Estimates, from a fitted model

Columns: ML-estimated Debye temperature [K]; ML-estimated bulk modulus [GPa]; ML-estimated modulus of rigidity [GPa]; ML-estimated highest zone-center phonon frequency [cm⁻¹]
Ta0.81CoSb0.7As0.3: 328 151 75 316
Ce2GaMn0.6Al1.4Si: 302 78 48 404
Mo3Cr9Gd: 414 185 75 374
AlTaAu2: 183 184 40 228
FeCrB: 713 263 160 652
LaB12Os4 (Im-3, #204): 576 275 170 942
Be2YbSb2: 260 59 33 458
Rh0.9Ru0.1: 462 263 150 237
Ag14Cu3: 239 109 33 190
TaRbTe2: 186 45.2 26 201
CeAlSi0.77Ge0.23: 394 84 56 427
GaInMn2: 315 76 47 232
YbAs2Ru2: 262 108 54 302
V2Re4Ni3Ru3O21: 433 194 73 805
GdSiIr: 283 144 65 349
Al2Be3Ge6O18: 602 154 63 1069